Machine-learning estimates, not calculations

According to ML-HSE06, interstitial Co next to interstitial H in bixbyite In2O3 has a complex binding energy for total charge +2 of -0.18 eV.
According to estimated HSE06, interstitial N beside a F atom occupying an O site in β-Ga2O3 in C2/m has a binding energy (positive if they attract) (between neutral defects) of 2.41 eV.
According to ML-HSE06, Br on C's site next to interstitial Li in C in Fd-3m has a binding energy (positive if they attract) (Br_C(-1) + Li_i(-1) → Br_C–Li_i(-2)) of 3.05 eV.
At the surrogate HSE06 level, a nearest-neighbor pair of a vacancy on the Sb site and Ca in place of one Ga atom in zinc-blende GaSb shows a complex binding energy for total charge 0 of 0.98 eV.